Estimates for ideal, clean interfaces

{"compound": "tetragonal LaOF (100) deposited on trigonal Ge3N4 (10-10)", "method": "ML-r²SCAN+rVV10", "work of separation [J/m^2]": 1.99}
{"compound": "hexagonal ZrB2 (0001) deposited on cubic Ni3Ge (111)", "method": "ML-r²SCAN+rVV10", "work of separation [J/m^2]": 4.75}
{"compound": "monoclinic Sr2B2O5 (101) deposited on monoclinic TaON (100)", "method": "ML-r²SCAN+rVV10", "work of separation [J/m^2]": 0.67}
{"compound": "Pm-3m FeCo(110) on I4/mcm Ta2Si(211)", "method": "ML-r²SCAN+rVV10", "work of separation [J/m^2]": 4.46}
{"compound": "hexagonal Zr (0001) deposited on trigonal CaMg2Bi2 (0001)", "method": "ML-r²SCAN+rVV10", "remark": "this method failed a lab check: work of separation", "work of separation [J/m^2]": 1.69}
{"compound": "TaN (10-10) (P-6m2) deposited on tetragonal BaTe3 (001)", "method": "ML-r²SCAN+rVV10", "remark": "this method failed a lab check: work of separation", "work of separation [J/m^2]": 0.3}
{"compound": "orthorhombic WTe2 (001) deposited on tetragonal Co2B (211)", "method": "ML-r²SCAN+rVV10", "work of separation [J/m^2]": 1.26}
{"compound": "Immm Ti3B4(001) on Pmc21 ScAlN2(010) [wurtzite (10-10)]", "method": "ML-r²SCAN+rVV10", "remark": "this method failed a lab check: work of separation", "work of separation [J/m^2]": 1.98}
{"compound": "cubic Co (110) deposited on cubic LaNi2 (110)", "method": "ML-r²SCAN+rVV10", "work of separation [J/m^2]": 3.94}
{"compound": "orthorhombic CaTi2O4 (001) deposited on cubic LaPb3 (110)", "method": "ML-r²SCAN+rVV10", "work of separation [J/m^2]": 1.27}
{"compound": "tetragonal NbP (001) deposited on cubic CsF (100)", "method": "ML-r²SCAN+rVV10", "remark": "this method failed a lab check: work of separation", "work of separation [J/m^2]": 0.64}
{"compound": "Ibam V6Si5(010) on Fm-3m ZrC(100)", "method": "ML-r²SCAN+rVV10", "work of separation [J/m^2]": 2.99}